Machine-learning estimates, not calculations

| Compound | Space group | Case | Method | Result |
|---|---|---|---|---|
| GaP | F-43m | Be_Ga–V_Ga complex, q = -4, zinc-blende | surrogate HSE06 | diffusion barrier 2.11 eV |
| Ga2O3 | C2/m | interstitial Al diffusion, β-phase, charge +1 | ML-predicted r2SCAN | diffusion barrier 1.33 eV |
| YF3 | Pnma | migration of interstitial chromium, orthorhombic, charge 0 | ML-predicted r2SCAN | long-range migration barrier 0.86 eV |
| AlAs | F-43m | interstitial Ar atoms [0], zinc-blende | ML-r2SCAN | migration barrier 1.08 eV |
| ZnS | F-43m | migration of interstitial Co, zinc-blende, charge +1 | surrogate r2SCAN | activation energy for migration 0.57 eV |
| bixbyite Sc2O3 | - | interstitial Mo atom in charge state +1 | ML-HSE06 | kinetic barrier to long-range diffusion 1.86 eV |
| BeO | P63mc | Ge migration by the vacancy mechanism, wurtzite, on Be's site, paired with a vacancy of Be, charge 0 | surrogate r2SCAN | long-range migration barrier 2.32 eV |
| La2O3 | - | interstitial Ta atom carrying total charge +2, hexagonal | ML-predicted HSE06 | energy barrier for diffusion (excluding formation) 1.71 eV |
| AlN | - | substitutional P on the Al sublattice diffusing with a Al vacancy in charge state -1, wurtzite | ML-predicted r2SCAN | kinetic barrier to long-range diffusion 3.41 eV |
| 4H-SiC | - | W interstitial [+3] | estimated r2SCAN | migration enthalpy 2.33 eV |
| monoclinic HfO2 | - | Ni on interstitial sites with charge +1 | estimated r2SCAN | energy barrier for diffusion (excluding formation) 2.64 eV |
| MgO | Fm-3m | Pt in interstitial configuration, q = 0, rock-salt | ML-r2SCAN | diffusion barrier 1.05 eV |
| GaAs | F-43m | interstitial W diffusion, zinc-blende, charge +2 | surrogate r2SCAN | migration barrier 1.33 eV |
| CaF2 | - | interstitial Y atoms with charge +3, fluorite-type | ML-r2SCAN | kinetic barrier to long-range diffusion 2.91 eV |
| ZrO2 | - | +3 state of diffusing Ti interstitials, tetragonal | ML-r2SCAN | migration enthalpy 2.26 eV |
| ZnSe | F-43m | W in interstitial configuration with charge +6, zinc-blende | ML-HSE06 | migration barrier 1.98 eV |
| WS2 | P63/mmc | Mo(i), q = +2, bulk 2H | ML-estimated HSE06 | activation energy for migration 1.22 eV |
| TiSi2 | - | Re_Ti–V_Ti pair, C54 | estimated r2SCAN | kinetic barrier to long-range diffusion 4.53 eV |
| Mo | Im-3m | chlorine hopping via vacancies, bcc, on Mo's site, paired with a vacancy of Mo | ML-r2SCAN | migration enthalpy 1.38 eV |
| ZnO | - | mobile interstitial Ni carrying total charge 0, wurtzite | estimated r2SCAN | migration barrier 0.72 eV |
| α-quartz SiO2 | - | mobile interstitial B in charge state 0 | ML-r2SCAN | diffusion barrier 2.02 eV |
| silicon | - | Si-site Ca with an adjacent Si vacancy carrying total charge -4 | estimated HSE06 | migration enthalpy 2.75 eV |
| Si2N2O | - | Bi in interstitial configuration [+1], orthorhombic | ML-predicted r2SCAN | rate-limiting migration barrier 0.99 eV |
| HfZrO4 | Pc | Re migration by the interstitial mechanism, ordered ferroelectric, charge +1 | ML-predicted HSE06 | hopping barrier for long-range diffusion 2.28 eV |
| Al2O3 | R-3c | Ag hopping via vacancies, corundum, on Al's site, paired with a vacancy of Al, charge -4 | estimated HSE06 | migration barrier 2.34 eV |
| SiGe, ordered as zinc blende (the real alloy is random) | - | Cr on interstitial sites carrying total charge +3 | surrogate HSE06 | rate-limiting migration barrier 1.32 eV |
| Cu2O | Pn-3m | Hf_i in charge state +4, cuprite | ML-estimated HSE06 | migration barrier 1.16 eV |
| TiC | Fm-3m | Re migration by the vacancy mechanism, rock-salt, on C's site, paired with a vacancy of C | ML-predicted r2SCAN | energy barrier for diffusion (excluding formation) 4.65 eV |
| rhombohedral YOF | - | diffusing N interstitials with charge -1 | estimated r2SCAN | migration barrier 1.39 eV |
| bulk 2H-WSe2 | - | interstitially diffusing S in the +2 charge state | ML-r2SCAN | migration barrier 1.17 eV |
| NiSi | Pnma | Cu hopping via vacancies, orthorhombic, on Si's site, paired with a vacancy of Si | ML-r2SCAN | rate-limiting migration barrier 1.66 eV |
| fluorite-type NiSi2 | - | F on interstitial sites | estimated r2SCAN | kinetic barrier to long-range diffusion 0.71 eV |